Crystal & Space group & System & Functional & Result \\
\hline
W(110) on VB(101) (CrB structure) & - & - & ML-r2SCAN+rVV10 & vertical distance across the interface 1.70 Å \\
Ag$_2$AcAlO$_4$ & I$\bar{4}$ & - & ML-DFT-r2SCAN & lattice vibrational free energy at 1000 K -325 meV atom⁻¹ \\
V$_5$Mn$_4$Ga & P4/mmm & - & ML-DFT-r2SCAN & wavelength of the reflectance dip 557 nm \\
ZnRuO$_4$ & Cmmm & neutral zinc vacancy & ML-DFT-r2SCAN & vacancy-induced Δμ$_{tot}$ 0.041 Bohr magnetons \\
GeAsO & Pnna & - & ML-r2SCAN+rVV10 & hole effective mass along c 1.88 m_0 \\
CrBr$_2$Cl & C2/m & - & ML-r2SCAN+U+rVV10 & ΔE to next VB (same spin) 0.106 eV \\
RaCuSiAl & R3m & - & ML-DFT-r2SCAN & ratio of absorption cross-section to particle volume for a small sphere suspended in water at wavelengths of 400 to 700 nm 14.8 μm²/μm³ \\
HfZrZn$_2$Co$_2$CuAg & Amm2 & - & ML-DFT-r2SCAN & real dielectric function ε$_1$(633 nm) 0.3 \\